Calculated results with some random noise added

α-Al2O3, C on Al's site next to Ge on Al's site by approximate HSE06 → +2/+1 level, VBM-referenced 3.87 eV
4H-SiC, substitutional Sc on the Si site directly beside a single B atom replacing Si by approximate HSE06 → binding energy of the -2 complex -0.41 eV
wurtzite GaN (space group P63mc), Cd_Ga-Li_i complex by approximate HSE06 → neutral complex dissociation energy 3.61 eV
monoclinic ZrO2, complex of a C_O substitution and Cl at an O site by approximate HSE06 (remark: the host may rearrange around C_O–Cl_O(+7); C_O–Cl_O(+7) may not be converged; a level of C_O–Cl_O may be missing) → (+7/+4) level measured from the valence band maximum 2.48 eV
baddeleyite-type HfO2, C-on-O substitution paired with the C-on-O substitution at nearest-neighbour distance by approximate HSE06 (remark: C_O–C_O(+8) may not be converged; the host may rearrange around C_O–C_O(+8); the host may rearrange around C_O(+6); C_O(+6) may not be converged; a level of C_O–C_O may be missing) → binding energy evaluated at the host's own trapped hole's level -10.02 eV
monoclinic Ga2O3, indium in place of one gallium atom next to a Mg_Ga substitution by approximate HSE06 → location of ε(0/-1) above the valence band edge 0.45 eV